Formula & Symmetry & Case & Method & Remark & Result \\
\hline
Mg3MnSe4 & P2/c & interstitial Se, in the growth that favours it most & ML-r2SCAN with HSE06 band edges & further charges may be stable & defect formation energy at mid-gap 2.4 eV \\
a-W19.9Al4.9Ca4O71.1 & - & - & ML-r2SCAN with HSE06's shift & a learned potential made the glass; this method failed a lab check & predicted optical gap E_opt from Tauc extrapolation 4.3 eV \\